Estimated by a model fitted to DFT

Calculations on interstitial vanadium adjacent to a germanium dopant on a zinc site in cubic zinc sulfide with ML-estimated HSE06 hybrid DFT (remark: shallow levels aren't counted) yield a transition level above valence band (+1/0) of 2.86 eV.

With ML-predicted r2SCAN, we obtain for Hf migration by the vacancy mechanism in C (Fd-3m) (diamond-cubic, on C's site, paired with a vacancy of C, charge -2) a kinetic barrier to long-range diffusion of 8.96 eV.

Calculations on a potassium atom at an interstitial site beside magnesium substituting for indium in bixbyite In2O3 with ML-HSE06 (remark: shallow levels aren't counted) yield an energy of the +1/0 transition above the valence band top of 0.41 eV.

Calculations on Zn on Ga's site next to interstitial N in β-Ga2O3 with ML-estimated HSE06 (remark: shallow levels aren't counted) yield a 0/-1 thermodynamic level below the CBM of 1.22 eV.

With surrogate HSE06, we obtain for a substitutional tellurium impurity at the silicon site neighboring a substitutional vanadium impurity at the silicon site in 4H-SiC (remark: shallow levels aren't counted) a transition level above valence band (+3/+2) of 0.17 eV.

With ML-HSE06, we obtain for a Pd_Ge substitution paired with Sb on the Si site in zinc-blende SiGe (an ordered alloy) a binding energy when E_F lies at mid-gap of 0.61 eV.

Calculations on interstitially diffusing Ti in charge state +1 in GaSb (F-43m) (zinc-blende) with ML-predicted r2SCAN yield a migration barrier of 1.19 eV.

With estimated HSE06, we obtain for Ge on Ga's site next to interstitial C in wurtzite GaN (remark: shallow levels aren't counted) a +3/+2 ionization level above the VBM of 0.58 eV.